- a-Sr0.48Si0.39Mg0.13O1.39: ML-r²SCAN+rVV10 (remark: a learned potential made the glass) material density 3.67 g cm⁻³
- Y11AgOs4O28 (space group P2), (100) surface: ML-r²SCAN γ_surf 1.18 J/m²
- La3Bi5O8I8 (space group Cmm2), (111) surface: ML-r²SCAN IP 5.98 eV
- film of P-31c Ti3O(0001) on P63/mmc ScAl3C3(0001): ML-r²SCAN+rVV10 (remark: this method failed a lab check) work of separation 2.79 J/m²
- amorphous Hf87Cr9Si4 oxide: ML-r²SCAN+rVV10 (remark: a learned potential made the glass) energy of formation -3.55 eV atom⁻¹
- stack of two Ca3In2O5Br2 monolayers: ML-r²SCAN+rVV10 (remark: this method failed a lab check) work of separation 0.293 J/m²
- BiIn8As7 (space group I4/mmm, no. 139): ML-r²SCAN+rVV10 E_f -0.16 eV atom⁻¹
- 1L PbI2 contacted by Pd(111): ML-r²SCAN+rVV10 work of separation without relaxation 1.11 J/m²
- BPBr6 (space group Pnma): ML-r²SCAN+rVV10 effective mass of electrons 2.42 mₑ
- Al2AuNb (space group P4/mmm, no. 123): ML-r²SCAN plasma energy ħω_p 4.80 eV
- amorphous Ho0.9Ba0.1O2.4/4H-SiC insulator-semiconductor interface: ML-r²SCAN with hybrid band edges (remark: a learned potential made the glass; this method failed a lab check; 4f levels left out) CBM of Ho0.9Ba0.1O2.4 relative to 4H-SiC 0.36 eV
- Nb3Ir–GaN(000-1) interface: ML-r²SCAN with HSE06 band edges (remark: this method failed a lab check) barrier height ΦBn 0.92 eV
- Al2NiMo2 (space group Immm, no. 71), Al interstitial migration, path: the easiest: ML-r²SCAN on a learned potential's paths E_mig 0.65 eV
- Pd2MgSb2 (space group Pmmn, no. 59): ML-r²SCAN E_f -0.49 eV atom⁻¹
- monolayer SnSe on WSi2(110): ML-r²SCAN+rVV10 with HSE06 band edges (remark: this method failed a lab check) barrier height ΦBn 0.58 eV
- Cr3N4(0001) (space group P-3m1, no. 164): ML-r²SCAN γ_surf 1.20 J/m²